Estimates, from a fitted model

# ML-estimated dielectric constant; ML-estimated volume per atom [Å^3]; ML-estimated Debye θ [kelvin]; ML-estimated modulus of rigidity [gigapascals]
Sr2Dy0.95Nd0.05NbLa0.018O6.04, 29.0, 14.21, 441, 72
Ca0.15Mg0.85CuO3, 18.0, 9.68, 622, 87
CdFeO2, 15.4, 11.90, 371, 49.2
CuCl1.6Br0.4, 6.1, 22.8, 166, 7.7
Ce2Te2O9, 14.0, 13.90, 374, 49.7
Sc2FeCo2P2O11, 10.3, 11.24, 532, 56
DyTiVO6, 18.2, 12.39, 453, 56
Cs2MgI4, 6.1, 47.1, 101, 5.00